Approximate values from a learned model for materials that may not exist.

Nb7Ge [P6/mmm] / ML-r²SCAN, quasi-harmonic to first order / mean linear thermal expansion coefficient at 300 K from r2SCAN: 7 ppm/K
ZrSiS/1L-Bi2Se3 / ML-r²SCAN+rVV10 with HSE06 band edges (remark: this method failed a lab check) / ΦBn: -0.5 eV
rhombohedral La3Ta2VNi12Au25 [R3m] / ML-r²SCAN / bulk modulus K: 148 GPa
Mg2Sn(111) on top of SrTiO3(110) / ML-r²SCAN+rVV10 with HSE06 band edges / valence band lineup (film measured from the substrate): 3.4 eV
Ta5GaP2 [I4/mcm], (411) surface / an ML model of the study of adsorption in HSE06+D4 (starting from r²SCAN's structures) / HSE06+D4 adsorption energy of carbon: 0.8 eV
ErPt3 in contact with AlAs(001) / ML-r²SCAN / interface energy per unit area: 0.3 J/m²
monoclinic TiPbO4 [C2/c] / ML-HSE / estimated energy band gap: 2.6 eV
tetragonal LaAlTl2 [I4/mmm] / ML-r²SCAN / estimated energy band gap: 0.0 eV